Surrogate-model predictions

P63/mmc NbSe2(0001) on F-43m SiC(110)
functional: ML-r2SCAN+rVV10
remark: this method failed a lab check: work of separation
work of separation: 0.71 J/m²

F-43m ScPtSb(100) on Pm-3m SrTiO3(100)
functional: ML-r2SCAN+rVV10
work of separation: 1.13 J/m²